{"formula": "ZrNi6Ga6 intermetallic", "sg": "Immm, no. 71", "xc": "ML-r2SCAN", "Drude plasma energy ħΩ_p [eV]": 3.35}
{"formula": "InGaMoO6 (indium gallium molybdenum oxide)", "sg": "P4_2nm, no. 102", "xc": "ML-r2SCAN", "shear elastic modulus [GPa]": 85}
{"formula": "monolayer ZrS2 on VTe2", "xc": "ML-r²SCAN+rVV10 with HSE06 band edges", "remark": "this method failed a lab check", "n-type barrier height [eV]": 0.27}
{"formula": "a-Ca0.68Sn0.32O0.82N0.33", "xc": "ML-r²SCAN+rVV10", "remark": "a learned potential made the glass", "density (d) [g/cm3]": 4.17}
{"formula": "Rh2O3 (rhodium(III) oxide)", "sg": "P-42_1c, no. 114", "case": "(101) surface plane", "xc": "ML-r²SCAN+rVV10", "VBM depth below vacuum [eV]": 5.22}
{"formula": "SrSc2SiO6", "sg": "P2_1/c, no. 14", "xc": "ML-r2SCAN", "predicted E_gap [eV]": 4.58}
{"formula": "Ta2Co–cadmium sulfide (0001) interface", "xc": "ML-r²SCAN with HSE06 band edges", "remark": "this method failed a lab check", "n-type barrier height [eV]": -0.23}
{"formula": "Y2Ru3Ge5", "sg": "Ibam", "xc": "ML-r²SCAN+rVV10", "E_form [eV atom⁻¹]": -0.70}
{"formula": "Hf5Si3–silicon(111) interface, with O segregated at the interface", "xc": "ML-r²SCAN with HSE06 band edges", "remark": "this method failed a lab check", "n-type barrier height [eV]": 0.44}
{"formula": "Fe2MnGa intermetallic", "sg": "Cmcm, no. 63", "xc": "ML-r2SCAN", "Drude plasma energy ħΩ_p [eV]": 4.65}
{"formula": "LaP3O9 (lanthanum metaphosphate)", "sg": "Pnma, no. 62", "xc": "ML-r2SCAN", "shear elastic modulus [GPa]": 29.7}
{"formula": "cobalt(0001) coating on titanium dioxide (101) (anatase structure)", "xc": "ML-r²SCAN+rVV10 with HSE06 band edges", "n-type barrier height [eV]": 0.18}
{"formula": "Sr3LaZr4PO11", "sg": "P2_1, no. 4", "case": "(001) surface plane", "xc": "ML-r2SCAN", "specific surface energy [J/m^2]": 1.07}
{"formula": "La12Bi3PaO28 (lanthanum bismuth protactinium oxide)", "sg": "C2/m, no. 12", "xc": "ML-r2SCAN", "bulk modulus K [GPa]": 131}
{"formula": "a-La2O3–SiO2–TiO2 (42.9 mol% La2O3, 34.3 mol% SiO2, 22.9 mol% TiO2)", "xc": "ML-r2SCAN", "remark": "a learned potential made the glass", "form. energy [eV atom⁻¹]": -3.45}
{"formula": "Ni2TePtAu2", "sg": "Pc, no. 7", "xc": "ML-r2SCAN", "predicted E_gap [eV]": 0.00}
{"formula": "bcc chromium", "case": "isolated Sc impurity", "xc": "ML-r2SCAN", "E_sol relative to the pure solute element [eV]": 1.50}
{"formula": "lanthanum oxysulfide (01-11) on top of arsenic telluride (100)", "xc": "ML-r²SCAN+rVV10 with HSE06 band edges", "barrier height for holes going from the film to the substrate [eV]": -0.95}
{"formula": "Y6Ga4PoGe4Sb2Te12", "sg": "C2/c", "xc": "ML-r²SCAN+rVV10", "Tr(κ_L)/3 of the isotopically pure material at room temperature (BTE, r2SCAN functional) [W/mK]": 1.57}
{"formula": "Ca4Ir8GaAl2Sn", "sg": "P4/mmm", "xc": "ML-PBEsol", "predicted E_gap [eV]": 0.00}
{"formula": "interface of In0.125Al0.625Ga0.25N with aluminum nitride on GaN(10−10)", "xc": "ML-HSE06 + spin-orbit coupling", "remark": "this method failed a lab check", "barrier height for electrons going from the first layer to the second layer [eV]": 0.95}
{"formula": "interface of Zn0.8125Mg0.1875O with Al0.75In0.25N on GaN(0001)", "xc": "ML-HSE06 + spin-orbit coupling", "remark": "this method failed a lab check", "barrier height for electrons going from the first layer to the second layer [eV]": 0.19}
{"formula": "CrAsSO2", "sg": "Pm, no. 6", "xc": "ML-r²SCAN+rVV10", "predicted E_gap [eV]": 0.29}
{"formula": "Cu2MgTiO4 (copper magnesium titanium oxide)", "sg": "Pmn2_1, no. 31", "case": "(010) surface plane, from the bulk band edges", "xc": "ML-r2SCAN", "VBM depth below vacuum [eV]": 5.09}